ML estimates for materials that may not exist.

When amorphous Ba31Te24S45 (at.%) is calculated with ML-r²SCAN+rVV10 (remark: a learned potential made the glass), the density (d) is 4.71 g/cm^3.

We ran ML-r2SCAN on amorphous Sb45Se24S31 (remark: a learned potential made the glass) and found that its ε_s is 25.2.

We ran ML-r2SCAN on AuLu3O6 (P-1) (at 300 K) and found that its κ_L (isotopically pure) is 7.2 W/(m K).

We ran ML-r2SCAN on the V–Ge antisite pair in V5Ge3 (#157) (charge: 0) and found that its defect formation energy E_form of a closely spaced antisite pair is 2.39 eV.

When a Nb substitutional on Pu in Rb4PuMo4O16 (#15) is calculated with ML-HSE06 (remark: further charges may be stable), the donor level (+1/0) above E_v is 2.86 eV.

When BaCu2S2 (P-3m1) is calculated with ML-r2SCAN, the clamped-ion dielectric permittivity ε(∞) is 7.97.

We ran ML-r2SCAN on LiPb2MnO6(10-10) surface (#146) and found that its specific surface energy is 0.62 J m⁻².

We ran ML-r2SCAN on Ni52Nb27Si21 glass (at.%) (remark: a learned potential made the glass) and found that its density (d) is 7.94 g/cm^3.

When bilayer LuSe2 is calculated with ML-r²SCAN+rVV10 (remark: this method failed a lab check), the work of separation W_sep is 0.339 J m⁻².

We ran ML-r²SCAN+rVV10 on amorphous Ge54Te20S26 (at.%) (remark: a learned potential made the glass) and found that its formation energy relative to the pure elements is -0.03 eV atom⁻¹.

We ran ML-r2SCAN on the dilute limit of In doping in cobalt metal (#194) and found that its solution enthalpy referenced to the pure solute element is 1.05 eV.

When the O_Mg + Mg_O antisite pair in Mg2OSe (#156) (charge: 0) is calculated with ML-r²SCAN+rVV10, the defect formation energy E_form of a closely spaced antisite pair is 8.62 eV.

We ran ML-r²SCAN+rVV10 on P63/mmc Zr(0001) on P-3m1 CaMg2N2(0001) (remark: this method failed a lab check) and found that its W_sep is 1.65 J m⁻².

We ran ML-r²SCAN with HSE06 band edges on a Li substitutional on Zn in zinc carbodiimide (#122) (remark: further charges may be stable) and found that its acceptor level (0/−1) above E_v is 1.06 eV.

We ran ML-r²SCAN+rVV10 on Rb2Sn2O3 (#62) and found that its direction-averaged phonon thermal conductivity of the isotopically pure crystal at room temperature from the Boltzmann transport equation with r2SCAN is 1.29 W/(m K).

We ran ML-r²SCAN and HSE06 on ordered Lu2Si1.2Ge0.8O7 (#2) and found that its total (electronic + ionic) dielectric constant is 10.8.

When the (121) surface of Au3Cd2 (P4/m) is calculated with an ML model of the study of adsorption in HSE06+D4 (starting from r²SCAN's structures), the hydrogen adsorption energy E_ads at the HSE06-D4 level is 0.04 eV.

When La4Sc3Bi2S2N4 (#59) is calculated with ML-r²SCAN+rVV10, the G-modulus is 39.3 GPa.

We ran ML-r2SCAN on CsTi24O6As21 (#8) and found that its predicted E_g is 0.00 eV.

When Rb2KSc9Zn6 (#191) is calculated with ML-r2SCAN, the ρ(300 K) is 95 μΩ-cm.

When Ge on Ac's site in KBa2AcGeB15N19 (P-1) is calculated with ML-HSE06 (remark: further charges may be stable), the donor level (+1/0) above E_v is 1.62 eV.

When cubic boron arsenide (111)B on a hexagonal tungsten diselenide (0001) substrate is calculated with ML-r²SCAN+rVV10 with HSE06 band edges, the valence band offset ΔE_v (positive if lower in the substrate) is 0.12 eV.

We ran ML-r²SCAN+rVV10 with HSE06 band edges on cubic platinum(100) on cubic yttrium dititanate (110) (remark: this method failed a lab check) and found that its electron injection barrier is 1.40 eV.

We ran ML-r²SCAN+rVV10 on monolayer α-In2Se3 (octahedral In down) on TiC(100) and found that its unrelaxed work of separation W_sep is 0.57 J m⁻².